Surrogate-model predictions

orthorhombic YSi(001)/cubic SrSe(100) by estimated r²SCAN+rVV10 (remark: this method failed a lab check: work of separation) -> work of interfacial separation 0.69 J/m²
anosovite-type Ta$_3$N$_5$(001)/rhombohedral Al$_6$Ge$_5$(10$\bar{1}$1) by estimated r²SCAN+rVV10 -> work of interfacial separation 1.74 J/m²
3C-Ag(110)/zircon-type TaBO$_4$(100) by estimated r²SCAN+rVV10 (remark: this method failed a lab check: work of separation) -> work of interfacial separation 0.79 J/m²
cubic CoAl(110)/hexagonal NbSe$_2$(0001) by estimated r²SCAN+rVV10 -> work of interfacial separation 1.48 J/m²
Cmmm Nb5B6(010) on Pmn21 Cu2ZnSiS4(110) by estimated r²SCAN+rVV10 (remark: this method failed a lab check: work of separation) -> work of interfacial separation 2.2 J/m²
cubic RhSi(111)/hexagonal Ta$_2$GaC(0001) by estimated r²SCAN+rVV10 -> work of interfacial separation 4.79 J/m²
ζ-Fe2N-type V$_2$C(010)/rhombohedral Sb(0001) by estimated r²SCAN+rVV10 -> work of interfacial separation 1.84 J/m²
4H SiC(0001)A on Fm-3m Be2C(111) by estimated r²SCAN+rVV10 -> work of interfacial separation 3.62 J/m²
hexagonal Y$_5$Ge$_3$(10$\bar{1}$0)/cubic CoSi(110) by estimated r²SCAN+rVV10 -> work of interfacial separation 3.16 J/m²
tetragonal BaNb$_4$O$_6$(001)/hexagonal YSi$_2$(11$\bar{2}$0) by estimated r²SCAN+rVV10 -> work of interfacial separation 1.25 J/m²
P63/mmc Nb2GaC(0001) on Pm-3m TiIr3(110) by estimated r²SCAN+rVV10 -> work of interfacial separation 6.21 J/m²
face-centered cubic Pt(111)/tetragonal MgSiAs$_2$(100) by estimated r²SCAN+rVV10 (remark: this method failed a lab check: work of separation) -> work of interfacial separation 2.78 J/m²
trigonal Ni$_2$In$_3$(0001)/rhombohedral Sb$_2$Te$_3$(0001) by estimated r²SCAN+rVV10 (remark: this method failed a lab check: work of separation) -> work of interfacial separation 0.76 J/m²
tetragonal CaHI(001)/orthorhombic GeSe(001) by estimated r²SCAN+rVV10 -> work of interfacial separation 0.15 J/m²
body-centered cubic Mo(100)/tetragonal CdZnTe$_2$(001) [zincblende (100)] by estimated r²SCAN+rVV10 (remark: this method failed a lab check: work of separation) -> work of interfacial separation 2.32 J/m²
Fm-3m CoSi2(111) on Pm-3m ScRh3(111) by estimated r²SCAN+rVV10 -> work of interfacial separation 4.3 J/m²
Ti(0001)/NbN(110) interface by estimated r²SCAN+rVV10 (remark: this method has passed no lab check, and failed one on pairs that react) -> work of separation (WoS) 4.63 J/m²
P63/mmc ScAl3C3(0001) on P-3m1 Sm2O2S(0001) by estimated r²SCAN+rVV10 -> work of interfacial separation 1.54 J/m²
rhombohedral Sb(0001)/rhombohedral Ba$_3$As$_2$O$_8$(0001) by estimated r²SCAN+rVV10 (remark: this method failed a lab check: work of separation) -> work of interfacial separation 0.23 J/m²
Pm-3m MgAu(100) on Pm-3m Ti3AlN(100) by estimated r²SCAN+rVV10 -> work of interfacial separation 2.7 J/m²
Im-3m Fe(100) on P63/mmc WSe2(0001) by estimated r²SCAN+rVV10 (remark: this method failed a lab check: work of separation) -> work of interfacial separation 1.18 J/m²
I4/m Ti5Se4(100) on Fm-3m HoS(100) by estimated r²SCAN+rVV10 -> work of interfacial separation 0.7 J/m²
Ag(001)/Ni$_2$Si(210) interface by estimated r²SCAN+rVV10 (remark: this method has passed no lab check, and failed one on pairs that react) -> work of separation (WoS) 2.39 J/m²
face-centered cubic Pt(100)/cubic LaRu$_2$(111) by estimated r²SCAN+rVV10 -> work of interfacial separation 4.01 J/m²
tetragonal MoSi$_2$(101)/body-centered cubic Li(110) by estimated r²SCAN+rVV10 -> work of interfacial separation 2.38 J/m²
face-centered cubic Au(100)/orthorhombic Sr$_3$As$_4$(010) by estimated r²SCAN+rVV10 (remark: this method failed a lab check: work of separation) -> work of interfacial separation 1.38 J/m²
Pm-3m ZrRh3(110) on Pm-3m BaMoO3(110) by estimated r²SCAN+rVV10 -> work of interfacial separation 2.5 J/m²
W(110)/MoO$_2$($\bar{1}$01) interface by estimated r²SCAN+rVV10 (remark: this method has passed no lab check, and failed one on pairs that react) -> work of separation (WoS) 3.24 J/m²
P-421c Pd4S(100) on Pm-3m HfRu(110) by estimated r²SCAN+rVV10 -> work of interfacial separation 4.45 J/m²
hexagonal Na$_3$Sb(0001)/cubic LaAlO$_3$(110) by estimated r²SCAN+rVV10 -> work of interfacial separation 0.51 J/m²
hexagonal TaSi$_2$(10$\bar{1}$0)/orthorhombic Pd$_3$S(110) by estimated r²SCAN+rVV10 -> work of interfacial separation 4.22 J/m²
SnSe(100) [Pnma]/cubic CdS(110) by estimated r²SCAN+rVV10 -> work of interfacial separation 0.4 J/m²